{"formula": "1L GeSe/PdBi2", "xc": "ML-r2SCAN+rVV10 with HSE06 band edges", "remark": "this method failed a lab check", "electron injection barrier [eV]": 0.73}
{"formula": "monolayer MoTe2 on NiTe2", "xc": "ML-r2SCAN+rVV10 with HSE06 band edges", "remark": "this method failed a lab check", "electron injection barrier [eV]": 0.74}
{"formula": "1L α-In2Se3 (tetrahedral In down)/Co(0001)", "xc": "ML-r2SCAN+rVV10 with HSE06 band edges", "remark": "this method failed a lab check", "electron injection barrier [eV]": 0.14}
{"formula": "1L HfS2/Os(10-10)", "xc": "ML-r2SCAN+rVV10 with HSE06 band edges", "remark": "this method failed a lab check", "electron injection barrier [eV]": 0.56}
{"formula": "1L GaSe/Ca2N", "xc": "ML-r2SCAN+rVV10 with HSE06 band edges", "remark": "this method failed a lab check", "electron injection barrier [eV]": 0.59}
{"formula": "1L arsenene/TiTe2", "xc": "ML-r2SCAN+rVV10 with HSE06 band edges", "remark": "this method failed a lab check", "electron injection barrier [eV]": 1.31}
{"formula": "1L WSSe (Se side down)/TaC(100)", "xc": "ML-r2SCAN+rVV10 with HSE06 band edges", "remark": "this method failed a lab check", "electron injection barrier [eV]": 0.45}
{"formula": "1L PtS2/1T-TaSe2", "xc": "ML-r2SCAN+rVV10 with HSE06 band edges", "remark": "this method failed a lab check", "electron injection barrier [eV]": 0.77}
{"formula": "monolayer BiOI on WSi2(110)", "xc": "ML-r2SCAN+rVV10 with HSE06 band edges", "remark": "this method failed a lab check", "electron injection barrier [eV]": -0.58}
{"formula": "1L h-BN/NiTe2", "xc": "ML-r2SCAN+rVV10 with HSE06 band edges", "remark": "this method failed a lab check", "electron injection barrier [eV]": 3.41}
{"formula": "monolayer HfSe2 on Ta(110)", "xc": "ML-r2SCAN+rVV10 with HSE06 band edges", "remark": "this method failed a lab check", "electron injection barrier [eV]": 0.30}
{"formula": "1L GaTe/W(111)", "xc": "ML-r2SCAN+rVV10 with HSE06 band edges", "remark": "this method failed a lab check", "electron injection barrier [eV]": 1.11}
{"formula": "1L GaTe/RhTe2", "xc": "ML-r2SCAN+rVV10 with HSE06 band edges", "remark": "this method failed a lab check", "electron injection barrier [eV]": 1.07}
{"formula": "1L PtS2/Zn(10-10)", "xc": "ML-r2SCAN+rVV10 with HSE06 band edges", "remark": "this method failed a lab check", "electron injection barrier [eV]": 0.78}
{"formula": "1L BiOI/Ag(100)", "xc": "ML-r2SCAN+rVV10 with HSE06 band edges", "remark": "this method failed a lab check", "electron injection barrier [eV]": -0.57}
{"formula": "monolayer MoSe2 on In(101)", "xc": "ML-r2SCAN+rVV10 with HSE06 band edges", "remark": "this method failed a lab check", "electron injection barrier [eV]": 0.41}